Machine-learning estimates, not calculations

crystal, method, remark, work of separation W_sep [J/m2]
Cmcm HfGe2(010) on I4/m Hf5Te4(110), surrogate r²SCAN+rVV10, -, 1.68
P4/mmm TiAl(110) on P-3m1 MgI2(01-11), surrogate r²SCAN+rVV10, this method failed a lab check: work of separation, 0.71
P6/mmm FeSn(0001) on P63/mmc Re(10-11), surrogate r²SCAN+rVV10, -, 4.82
V6C5(0001) (P3112) on top of TlSbTe2(0001) (R-3m), surrogate r²SCAN+rVV10, this method failed a lab check: work of separation, 0.78
TiSi2(111) (Fddd) on top of Cu3NbSe4(110) (P-43m), surrogate r²SCAN+rVV10, this method failed a lab check: work of separation, 0.91
Au(001) on top of ZrSi(210), surrogate r²SCAN+rVV10, "this method has passed no lab check, and failed one on pairs that react", 2.68
P213 CoSi(110) on Im-3m Fe(100), surrogate r²SCAN+rVV10, -, 3.86
TmAu(110) (Pm-3m) on top of Ag3Sn(001) (Pmmn), surrogate r²SCAN+rVV10, -, 2.14
YGe3(010) (Cmcm) on top of CuInSe2(110) (I-42d), surrogate r²SCAN+rVV10, this method failed a lab check: work of separation, 1.67
Zn(0001) on top of V-ended VB2(0001), surrogate r²SCAN+rVV10, "this method has passed no lab check, and failed one on pairs that react", 3.52
P63mc CuI(10-10) on Cmce KO(111), surrogate r²SCAN+rVV10, -, 0.3
ZrRu(100) (Pm-3m) on top of Li2AgSb(100) (F-43m), surrogate r²SCAN+rVV10, this method failed a lab check: work of separation, 2.35
YGe(001) (Cmcm) on top of ZnS(100) (F-43m), surrogate r²SCAN+rVV10, this method failed a lab check: work of separation, 1.5
Na(111) (Im-3m) on top of Nd2O3(0001) (P-3m1), surrogate r²SCAN+rVV10, this method failed a lab check: work of separation, 0.5
ZnPtF6(01-12) (R-3) on top of HfO2(110) (Fm-3m), surrogate r²SCAN+rVV10, -, 0.9
Pnma PdSi(101) on P63/mmc Hf(10-10), surrogate r²SCAN+rVV10, -, 3.62
Rh(100) (Fm-3m) on top of KTbS2(10-14) (R-3m), surrogate r²SCAN+rVV10, this method failed a lab check: work of separation, 1.86
P63/mmc Lu(0001) on I4/mmm ZrH2(101), surrogate r²SCAN+rVV10, -, 2.34
PbClF(001) (P4/nmm) on top of PtP2(100) (Pa-3), surrogate r²SCAN+rVV10, -, 0.71
InTe(111) (Fm-3m) on top of MoSi2(110) (I4/mmm), surrogate r²SCAN+rVV10, -, 1.69
P4/nmm ZrSiS(001) on P2/c MgWO4(110), surrogate r²SCAN+rVV10, this method failed a lab check: work of separation, 0.34
TmIn3(111) (Pm-3m) on top of NiMnSb(111) (F-43m), surrogate r²SCAN+rVV10, -, 2.22
ScAs(100) (Fm-3m) on top of LaCuOSe(101) (P4/nmm), surrogate r²SCAN+rVV10, this method failed a lab check: work of separation, 1.29
P63mc PbI2(0001) on Pm-3m BaSnO3(110), surrogate r²SCAN+rVV10, -, 0.38